{"compound": "MnHfO4", "space_group": "Cmmm", "system": "(010) surface", "method": "ML-r2SCAN+rVV10", "ionisation energy [eV]": 7.31}